crystal & symmetry & case & functional & remark & result \\
\hline
Tl3AsS3 & R3m & - & ML-r2SCAN and r2SCAN+rVV10 & - & static relative permittivity 22.3 \\
wurtzite-derived Zn3WN4 & - & neutral point defect V_W, W-rich & ML-r2SCAN meta-GGA & - & formation energy 8.54 eV \\
Na3Cr7O12(11-2) & C2/m & - & ML-r2SCAN meta-GGA & - & F adsorption energy (r2SCAN) -1.21 eV \\
junction between MgS0.6875Se0.1875Te0.125 and GaP on GaAs0.6875P0.3125(001) & - & - & ML-HSE06 + SOC & this method failed a lab check & band offset VBM(MgS0.6875Se0.1875Te0.125) − VBM(GaP) -0.98 eV \\
a-Si16.9La12.1Sc11.3O41.2N18.5 & - & - & ML-r2SCAN meta-GGA & a learned potential made the glass & formation energy per atom (ΔE_f) -2.77 eV per atom \\
AgZn3(0001) & P6_3/mmc & - & ML-r2SCAN meta-GGA & - & WF 4.50 eV \\
a-In-Mg-O (cation ratio In:Mg = 89:11) & - & - & ML-r2SCAN+rVV10 & a learned potential made the glass & volumetric mass density 6.60 g/cm³ \\
a-Si29Mg10.7O43.4N16.9 & - & - & ML-r2SCAN meta-GGA & a learned potential made the glass & formation energy per atom (ΔE_f) -2.33 eV per atom \\
MgGePdSe3 & C2/m & - & ML-r2SCAN+rVV10 & - & hole mass 0.75 mₑ \\
HgB2As2I2 & Pmn21 & (210) surface & ML-r2SCAN+rVV10 & - & ionization potential 5.59 eV \\
MnPtSn & F-43m & - & ML-r2SCAN meta-GGA & - & incompressibility 116 GPa \\
monolayer h-BN on Tl(0001) & - & - & ML-r2SCAN+rVV10 & - & unrelaxed interfacial cleavage energy 0.28 J m-2 \\
Ni3ZnO4 & Cm & Al on Zn's site & ML-r2SCAN with HSE06 band edges & further charges may be stable & charge-state transition level (+1/0) referenced to the VBM 2.47 eV \\
Zr3IrGa5 & P-62m & - & ML-r2SCAN meta-GGA & - & modulus of elasticity in shear 79 GPa \\
YSb on Si(111) & - & - & ML-r2SCAN with HSE06 band edges & this method failed a lab check & Schottky barrier Φ_n 0.39 eV \\
PdBi2/MoSSe monolayer (S side down) & - & - & ML-r2SCAN+rVV10 & - & unrelaxed interfacial cleavage energy 0.40 J m-2 \\